Estimates, from a fitted model

Columns: ML-estimated lattice parameter c [Å]; ML-estimated Vickers hardness H_V [gigapascals]; ML-estimated volume per atom [Å³]; ML-estimated enthalpy of formation [eV per atom]
HoFe2BrO4 (space group P4/mmm) | 9.84, 4.92, 14.39, -2.29
Al1 La3 Ni1 Se7 (space group P6₃) | 6.04, 3.77, 25.1, -1.70
C1 Mg3 Nd1 (space group P4mm) | 7.77, 3.69, 20.4, -0.19
EuPd₁.₉₈Au₀.₀₂Si₂ (space group I4/mmm) | 10.18, 5.1, 17.71, -0.85
Fe0.5208Mn0.3472Si2 (space group P4/mmm) | 8.18, 10.3, 12.46, -0.27
Ag1 As2 Rh1 Zn1 (space group P3̄m1) | 8.85, 3.35, 17.32, -0.29
Ga4 Tb9 (space group I4/m) | 5.72, 2.68, 26.4, -0.54
Cs6 O8 Pb1 S1 (space group I4₁/amd) | 12.00, 1.49, 23.3, -1.73
Co12 Fe4 Mg5 Si6 Y5 (space group P4/mmm) | 4.882, 8.0, 15.03, -0.42
As3 Cr3 Na2 (space group P6̄m2) | 9.79, 3.00, 18.80, -0.38
Ge1 Nd1 Ni1 (space group I4₁md) | 11.33, 4.56, 19.81, -0.76
ReAsSe (space group P4/nmm) | 8.62, 5.7, 18.65, -0.28
Sr₁.₁Ba₀.₉CoO₂Cu₂S₂ (space group I4/mmm) | 19.85, 3.96, 16.55, -1.61
Fe3 Ti1 Y1 (space group I4mm) | 8.91, 6.3, 15.58, -0.19
ErAsGa (space group P-62m) | 7.04, 4.27, 21.3, -0.99
In1 Mg2 Pd1 (space group P6₃/mmc) | 7.30, 3.26, 18.98, -0.50